Machine-learning estimates, not calculations

{"compound": "monoclinic HfO₂", "space_group": "No. 14", "system": "Nb–Co defect pair (Nb_Hf–Coᵢ)", "method": "ML-estimated HSE06", "pairing energy for (Nb_Hf–Coᵢ)³⁻ formed from Nb_Hf⁻ + Coᵢ⁻ + e⁻ (isolated defects minus complex) [eV]": 0.26}